Estimates from a network trained on simulations for possibly hypothetical materials:

Calculations on HgGa2O4 (Fd-3m) with ML-DD-RSH-CAM with spin-orbit coupling yield a predicted bandgap energy of 3.1 eV.
Calculations on Ag3NbO4 (R3c) with ML-r2SCAN yield a high-frequency dielectric constant ε∞ (r2SCAN) of 5.2.
Calculations on palladium monoantimonide (P63/mmc) with ML-r²SCAN+rVV10 yield a modulus of elasticity in shear of 31 GPa.
Calculations on Sm3MnGaS7 (P63) with ML-HSE06 yield a clamped-ion dielectric permittivity ε(∞) of 6.5.
Calculations on aluminum replacing beryllium (Al_Be) in BeZnSn2As4 (I-4) with ML-r²SCAN with HSE06 band edges (remark: further charges may be stable) yield a (0/+) donor level above the valence band of 1.1 eV.
With ML-r²SCAN+U+rVV10, we obtain for V2Cr4O8F5 (P-1) an incompressibility of 139 GPa.
With an ML model of a learned potential, we obtain for amorphous La59Si33Ta8 oxynitride with 14% N a ρ of 5.5 g/cm³.
Calculations on KCeTe2 (R-3m) with ML-r²SCAN+rVV10 yield an electron effective mass of 25 mₑ.
Calculations on amorphous Fe45W24B31 alloy with ML-r2SCAN (remark: a learned potential made the glass; the modulus is about 15% above a fully relaxed glass's) yield a Young's modulus (Y) of 223 GPa.
Calculations on Mn in Ir at 550 K with ML-r2SCAN yield a grain boundary segregation free energy of -0.2 eV.
With ML-r²SCAN+rVV10, we obtain for a-Ge38Si31S31 (remark: a learned potential made the glass) a ΔEf of -0.1 eV atom⁻¹.
Calculations on ML TiS3 supported on NbC(100) with ML-r²SCAN+rVV10 with HSE06 band edges (remark: this method failed a lab check) yield a Schottky barrier Φn of 0.1 eV.
Calculations on strontium zinc tungstate (R3) with ML-r2SCAN (remark: without LO-TO splitting) yield an ω_max(Γ) of 840 cm⁻¹.
With ML-r2SCAN, we obtain for La4Al3Si3Pt2 (Fmmm) a plasma energy ħω_p of 2.3 eV.
With ML-r²SCAN+U, we obtain for Na2Cr2RuC3O12 (R-3) an incompressibility of 101 GPa.
With ML-r²SCAN+rVV10, we obtain for ZnAs(010) (Pbca) on top of LaAlO3(100) (Pm-3m), coincidence cell 2 (remark: this method failed a lab check) a work of separation W_sep of 1.0 J/m2.
With ML-r²SCAN+rVV10, we obtain for P63/mmc Ru2B3(10-10) on P-6m2 InSe(0001) (remark: this method failed a lab check) a work of separation W_sep of 0.7 J/m2.
Calculations on ZnTe(110) covered by V2AlC with ML-r2SCAN yield a γ_int of 1.0 J/m2.
Calculations on Ca2ScTaO6 (P21/m) with ML-r2SCAN yield a predicted bandgap energy of 3.9 eV.
With ML-r²SCAN+rVV10, we obtain for ZrRh3(110) (Pm-3m) on top of Cu3Al(001) (Pmmn) (remark: this method failed a lab check) a work of separation W_sep of 4.1 J/m2.
With ML-r²SCAN+rVV10, we obtain for a neutral missing selenium atom (V_Se) in ScCd8Te2PtSe9 (Imma) (under selenium-rich conditions) a defect formation enthalpy ΔHf of 2.0 eV.
With ML-r2SCAN, we obtain for a neutral missing cobalt atom (V_Co) in SrCoGa (Pnma) (under cobalt-rich conditions) a defect formation enthalpy ΔHf of 0.2 eV.
With ML-r2SCAN, we obtain for the (110) surface of CsCrTaO6 (P42nm) (from the bulk band edges) a valence band maximum below the vacuum level of 6.2 eV.
With ML-r2SCAN, we obtain for CrSi7Ag5 (Cm) an incompressibility of 95 GPa.